Formula	Symmetry	Case	Functional	Formation energy [eV]
orthorhombic PtAl	Pmmn, No. 59	Va(Al)^{0} center, at the Al-rich extreme	ML-r2SCAN	2.6